Machine-learning estimates, not calculations

{"formula": "P6_3/mmc Pt2B(0001) on P-6m2 ZrTe(10-11)", "xc": "ML-predicted r²SCAN+rVV10", "work of separation (WoS) [J/m²]": 3.2}
{"formula": "Pm-3m BaMoO3(100) on P63/mmc CuScO2(11-20)", "xc": "ML-predicted r²SCAN+rVV10", "remark": "this method failed a lab check: work of separation", "work of separation (WoS) [J/m²]": 1.5}
{"formula": "P6/mmm NbAu2(11-20) on Pm-3m ErMg(100)", "xc": "ML-predicted r²SCAN+rVV10", "work of separation (WoS) [J/m²]": 3.4}
{"formula": "Fm-3m Al(100) on Cmcm ScGe2(021)", "xc": "ML-predicted r²SCAN+rVV10", "work of separation (WoS) [J/m²]": 1.9}
{"formula": "Hf(0001)/Ca-terminated orthorhombic perovskite-type CaZrO3(010)", "xc": "ML-predicted r²SCAN+rVV10", "remark": "this method failed a lab check: a work of adhesion's change between two substrates", "interfacial cleavage energy [J/m²]": 1.8}
{"formula": "Fm-3m KI(100) on P-3m1 Cs2PtC2(11-20)", "xc": "ML-predicted r²SCAN+rVV10", "work of separation (WoS) [J/m²]": 0.4}
{"formula": "Fm-3m Ag(100) on P63/mmc Zn(0001)", "xc": "ML-predicted r²SCAN+rVV10", "work of separation (WoS) [J/m²]": 1.7}
{"formula": "Au(001)/antifluorite-type Na2O(111)", "xc": "ML-predicted r²SCAN+rVV10", "remark": "this method failed a lab check: a work of adhesion's change between two substrates", "interfacial cleavage energy [J/m²]": 0.7}
{"formula": "Pm-3m TiRe(110) on Fm-3m Co(111)", "xc": "ML-predicted r²SCAN+rVV10", "work of separation (WoS) [J/m²]": 5.1}
{"formula": "Im-3m Nb(110) on P63/mmc PtSb(10-10)", "xc": "ML-predicted r²SCAN+rVV10", "work of separation (WoS) [J/m²]": 3}
{"formula": "P6/mmm LaCu2(10-11) on C2/m Sr2Ru3O10(100)", "xc": "ML-predicted r²SCAN+rVV10", "work of separation (WoS) [J/m²]": 3.1}
{"formula": "P-3m1 CaMg2Sb2(0001) on R-3m RbTbS2(10-11)", "xc": "ML-predicted r²SCAN+rVV10", "work of separation (WoS) [J/m²]": 0.5}
{"formula": "Fm-3m RbBr(100) on I-43d Sc4C3(100)", "xc": "ML-predicted r²SCAN+rVV10", "work of separation (WoS) [J/m²]": 0.7}
{"formula": "Pnma PtGe(001) on P6/mmm YSi2(10-11)", "xc": "ML-predicted r²SCAN+rVV10", "work of separation (WoS) [J/m²]": 1.9}
{"formula": "R-3m LiPb(11-20) on F-43m LuNiSb(110)", "xc": "ML-predicted r²SCAN+rVV10", "remark": "this method failed a lab check: work of separation", "work of separation (WoS) [J/m²]": 1.4}
{"formula": "Pnma PdGe(101) on Pnma PtSi(011)", "xc": "ML-predicted r²SCAN+rVV10", "work of separation (WoS) [J/m²]": 2.2}
{"formula": "R-3m PdCoO2(0001) on P4_2/mnm CrO2(100)", "xc": "ML-predicted r²SCAN+rVV10", "work of separation (WoS) [J/m²]": 2.2}
{"formula": "Fddd TiGe2(001) on R-3m Sb2Te3(0001)", "xc": "ML-predicted r²SCAN+rVV10", "remark": "this method failed a lab check: work of separation", "work of separation (WoS) [J/m²]": 0.7}
{"formula": "Pm-3m Ti3AlC(100) on Fd-3m LuRh2(100)", "xc": "ML-predicted r²SCAN+rVV10", "work of separation (WoS) [J/m²]": 4}
{"formula": "F-43m CdTe(100) on P-3m1 SnSe2(0001)", "xc": "ML-predicted r²SCAN+rVV10", "work of separation (WoS) [J/m²]": 0.2}
{"formula": "Fd-3m Bi2Ir2O7(111) on P63mc CdSe(10-10)", "xc": "ML-predicted r²SCAN+rVV10", "remark": "this method failed a lab check: work of separation", "work of separation (WoS) [J/m²]": 0.8}
{"formula": "W(110)/Ru-terminated caesium chloride-type RuSi(111)", "xc": "ML-predicted r²SCAN+rVV10", "remark": "this method has passed no lab check, and failed one on pairs that react", "interfacial cleavage energy [J/m²]": 4.6}
{"formula": "P-62m TaN(10-10) on P4/nmm BiOBr(001)", "xc": "ML-predicted r²SCAN+rVV10", "remark": "this method failed a lab check: work of separation", "work of separation (WoS) [J/m²]": 0.9}
{"formula": "P6_3/mmc Mo2GaC(0001) on Pm-3m NiAl(111)", "xc": "ML-predicted r²SCAN+rVV10", "work of separation (WoS) [J/m²]": 4.6}